Surrogate-model predictions

Calculations on Se occupying one O site directly beside the F_i defect in monoclinic HfO2 (P21/c) with estimated HSE06 yield a binding energy of the neutral pair of 1.42 eV. Calculations on Fe in place of one Zr atom next to interstitial N in monoclinic ZrO2 with surrogate HSE06 (remark: shallow levels aren't counted) yield a +1/0 level below the conduction band minimum of 2.94 eV. Calculations on diffusing Sc interstitials in charge state +3 in HfZrO4 (ordered ferroelectric) with surrogate HSE06 yield a hopping barrier for long-range diffusion of 2.49 eV. Calculations on the Ag_Al-Ba_Al pair in wurtzite AlN with ML-predicted HSE06 yield a binding energy for all-neutral constituents of 0.94 eV. With surrogate HSE06, we obtain for N on Si's site next to interstitial H in 4H-SiC (P63mc) (remark: shallow levels aren't counted) a transition level below conduction band (0/-1) of 0.21 eV. With ML-predicted r2SCAN, we obtain for vacancy-assisted P on O sites (with V_O) carrying total charge +1 in α-Al2O3 a long-range migration barrier of 2.61 eV. Calculations on the Be_Sn-Sb_Sn complex in rutile SnO2 with surrogate HSE06 yield a complex binding energy with E_F at the valence band's top of -0.1 eV. Calculations on a V_P vacancy paired with an iron interstitial in zinc-blende InP with ML-predicted HSE06 (remark: shallow levels aren't counted) yield a transition level above valence band (0/-1) of 1.28 eV. With ML-predicted HSE06, we obtain for substitutional As on the O sublattice paired with Ge in place of one In atom in bixbyite In2O3 (Ia-3) (remark: shallow levels aren't counted) a transition level above valence band (+2/0) of 1.7 eV. With surrogate r2SCAN, we obtain for vacancy-mediated W_Ga (V_Ga partner) [-2] in GaN (wurtzite) an activation energy for migration of 2.74 eV. With surrogate HSE06, we obtain for Ga replacing an As atom next to Sc on the Ga site in zinc-blende GaAs (F-43m) (remark: shallow levels aren't counted) a (0/-1) level measured from the valence band maximum of 0.58 eV. Calculations on the Si_Ge-Te_O complex in rutile GeO2 (P42/mnm) with estimated HSE06 yield a binding energy, neutral complex from neutral partners of 0.04 eV.